Estimates only: a machine-learned model predicted what each named method would give, and no value below is a calculation or measurement. Some random noise has been added.

The predicted segregation energy (energy change on moving the dopant from inside the semiconductor to its most stable interface site) for the Ca (fcc)/Si(110) heterointerface hosting the Sc_i defect (remark: an idealized interface), using ML-r2SCAN, is -1.2 eV.
For reference, the ML-r2SCAN dopant segregation energy (best interface site relative to the semiconductor interior, negative if the interface is preferred) for interstitial O at the interface of amorphous HfTiO4 on Si(001) (remark: an idealized interface; a learned potential made the glass) is about -0.1 eV.
At the ML-r2SCAN level, the segregation energy for the Hf interstitial at the interface that Si(001) forms with amorphous Zr0.9Y0.1O1.95 (remark: an idealized interface; a learned potential made the glass) is -2.0 eV.
The segregation energy (best interface site versus semiconductor bulk, negative values favour pile-up) obtained with ML-r2SCAN for a single B atom replacing Si where Ga (α-gallium) meets Si(001) (remark: an idealized interface) is -0.6 eV.
[ML-r2SCAN] The bulk-to-interface transfer energy (dopant energy at the best interface site minus that in the semiconductor) for substitutional N located at the Si(111)/Pt boundary (remark: an idealized interface) is about -2.2 eV.
For the segregation energy (negative when the best interface site is more stable than a site inside the semiconductor) for Al on a host lattice site at the plane of contact between amorphous ScTaO4 and SiGe(001) (remark: an idealized interface; a learned potential made the glass), the ML-r2SCAN value is about -0.77 eV.
We consider N substituting for Ge where Lu3Si5 (AlB2 type with ordered vacancies) meets Ge(110) (remark: an idealized interface), for which the ML-r2SCAN interface segregation energy (lowest-energy interface site minus semiconductor bulk site) is -2.74 eV.
The predicted segregation energy (best interface site versus semiconductor bulk, negative values favour pile-up) for the TiB2/Si(111) heterointerface hosting one Ta atom in an interstitial position (remark: an idealized interface), using ML-r2SCAN, is -2.2 eV.
System: one Li atom in an interstitial position at the interface of Mg (hcp) on Si(110) (remark: an idealized interface); functional: ML-r2SCAN; interfacial segregation energy: -0.7 eV.
Here the bulk-to-interface segregation energy for Ni at an interstitial site at an interface site in the RhIn (relaxed from COD 1539275)/Si(001) stack (remark: an idealized interface) is given by ML-r2SCAN as -1.3 eV.
